P63/mmc V2AlC(0001) on Pnma YScO3(110) / ML-r2SCAN+rVV10 with HSE06 band edges (remark: this method failed a lab check) / n-type Schottky barrier: 2.09 eV
SrxCa1−xSnO3 (x = 0.5)–KNbO3 heterointerface, pseudomorphic on CaTiO3(001) / an ML model of a dielectric-dependent hybrid + SOC (remark: this method failed a lab check) / valence-band offset (Sr0.5Ca0.5SnO3 minus KNbO3): -0.60 eV
Be15Ni2Y2 in R-3m, no. 166 / ML-r²SCAN / G: 99 GPa
1L SnS/TiTe2 interface / ML-r2SCAN+rVV10 / ideal work of separation (unrelaxed): 0.33 J m⁻²